Task: estimate the ML-r2SCAN meta-GGA result for NiMo2C2 (Fddd).
Answer: Im ε_inter at ħω = 0.75 eV 52

Q: What does ML-r²SCAN with HSE06 band edges give for F vacancy in SrCaSeF2 (P1) (in the growth that favours it most) (remark: further charges may be stable)?
A: The formation energy at the VBM for charge state 0 is 0.75 eV.